Estimates for ideal, clean interfaces

Within ML-r²SCAN+rVV10, Pmmn TaNi3(010) on P6/mmm YB2(10-11) is found to have a separation work of 4.1 J/m².
Within ML-r²SCAN+rVV10, SrTl(110) deposited on osmium(10-10) is found to have a separation work of 2.7 J/m².
Within ML-r²SCAN+rVV10, P63/mmc Sr(0001) on R-3m PdCoO2(01-15) is found to have a separation work of 3 J/m².
Within ML-r²SCAN+rVV10, copper cadmium germanium selenide (001) deposited on xenon difluoride (101) is found to have a separation work of 0.2 J/m².
RbDyO2(10-14) deposited on Ba4As2O(001) was studied in ML-r²SCAN+rVV10, where its separation work equals 0.7 J/m².
Within ML-r²SCAN+rVV10, bismuth ruthenate (100) deposited on zirconium disilicide (010) is found to have a separation work of 3.6 J/m².
titanium disilicide (001) (Cmcm) deposited on Mo3Ge(100) was studied in ML-r²SCAN+rVV10, where its separation work equals 3.6 J/m².
Within ML-r²SCAN+rVV10, a film of lanthanum(111) on tetragonal zirconia-type hafnium oxide (101) (remark: this method failed a lab check: a work of adhesion's change between two substrates) is found to have an ideal work of separation (W_sep) of 1.5 J/m².
tantalum disilicide (10-11) deposited on divanadium carbide (010) was studied in ML-r²SCAN+rVV10, where its separation work equals 4.2 J/m².
Zr3AlN(001) deposited on YGe(111) was studied in ML-r²SCAN+rVV10, where its separation work equals 2.4 J/m².
dinickel germanide (100) deposited on nickel germanide (001) was studied in ML-r²SCAN+rVV10, where its separation work equals 2.4 J/m².
Within ML-r²SCAN+rVV10, zinc(0001) deposited on YGe(111) is found to have a separation work of 1.5 J/m².
Within ML-r²SCAN+rVV10, titanium diselenide (0001) deposited on lanthanum oxyselenide (0001) (remark: this method failed a lab check: work of separation) is found to have a separation work of 0.5 J/m².
SrSn(111) deposited on strontium titanate (110) was studied in ML-r²SCAN+rVV10 (remark: this method failed a lab check: work of separation), where its separation work equals 1.3 J/m².
thallium(10-10) deposited on LaRu2(100) was studied in ML-r²SCAN+rVV10, where its separation work equals 1.8 J/m².
Within ML-r²SCAN+rVV10, Si2CN4(100) deposited on tetragonal germanium dioxide (100) is found to have a separation work of 1.6 J/m².
Within ML-r²SCAN+rVV10, Fm-3m LaS(100) on Im-3 IrAs3(110) (remark: this method failed a lab check: work of separation) is found to have a separation work of 1.9 J/m².
Within ML-r²SCAN+rVV10, Mg4Nb2O9(0001) deposited on potassium fluoride (100) is found to have a separation work of 0.8 J/m².
copper monotelluride (001) deposited on AuSn4(001) was studied in ML-r²SCAN+rVV10, where its separation work equals 0.4 J/m².
Within ML-r²SCAN+rVV10, Nb3Au(100) deposited on gadolinium aluminate (001) (remark: this method failed a lab check: work of separation) is found to have a separation work of 1.9 J/m².
Within ML-r²SCAN+rVV10, cobalt monoboride (210) deposited on tantalum(110) is found to have a separation work of 5.2 J/m².
Within ML-r²SCAN+rVV10, silver aluminum telluride (103) deposited on BaPdS2(110) is found to have a separation work of 0.5 J/m².
Within ML-r²SCAN+rVV10, titanium disilicide (021) (Cmcm) deposited on hafnium monosilicide (001) is found to have a separation work of 2.5 J/m².
Within ML-r²SCAN+rVV10, zinc orthostannate (001) [spinel (100)] deposited on barium cerate (010) is found to have a separation work of 1.8 J/m².